Predictions of a model fitted to DFT for possibly hypothetical materials (not simulated directly):

| Compound | Space group | System | Method | Remark | Result |
|---|---|---|---|---|---|
| zinc(0001)–lanthanum scandate (010) interface | - | - | ML-r2SCAN+rVV10 | this method failed a lab check | work of separation 1.25 J/m² |
| RbNdSe2(10-14)/palladium(100), lattice match 3 | - | - | ML-r2SCAN+rVV10 | this method failed a lab check | work of separation 1.81 J/m² |
| Fe12NiBr2O20 | Cc | - | ML-r2SCAN+U | - | shear modulus 49 GPa |
| Na2UGeO6 | P42/m | - | ML-DFT-r2SCAN | - | hole mass 4.8 m_e |
| CdPt3O6 | Cmmm | paired Pt-on-Cd and Cd-on-Pt antisites, charge: 0 | ML-DFT-r2SCAN | - | energy to exchange two nearby atoms 1.79 eV |
| amorphous Y77As23 oxide | - | - | ML-DFT-HSE06 | a learned potential made the glass | estimated gap with tail states 4.77 eV |
| Ni5Si3 | Pbam | - | ML-DFT-r2SCAN | - | bulk modulus 210 GPa |
| Cu2MoO4 | Fddd | H_i center | an ML model of the study of a defect (r2SCAN, against HSE06's band edges) | further charges may be stable | defect's formation energy in mid-gap, under the growth that favours it 1.43 eV |